Estimates for ideal, clean interfaces

Q: What does ML-r2SCAN+rVV10 give for Fm-3m GdSb(100) on P63/mmc MoTe2(0001) (remark: this method failed a lab check: work of separation)?
A: The interface separation energy is 0.72 J/m2.

Task: estimate the ML-r2SCAN+rVV10 result for Cmcm ZrGe2(021) on Fm-3m KF(100) (remark: this method failed a lab check: work of separation).
Answer: interface separation energy 0.3 J/m2

Q: What does ML-r2SCAN+rVV10 give for Bi$_2$O$_3$(010)/AgInSe$_2$(101)?
A: The interface separation energy is 0.79 J/m2.

Task: estimate the ML-r2SCAN+rVV10 result for TiB$_2$(0001)/La$_2$Si$_2$O$_7$(001) (remark: this method failed a lab check: work of separation).
Answer: interface separation energy 1.85 J/m2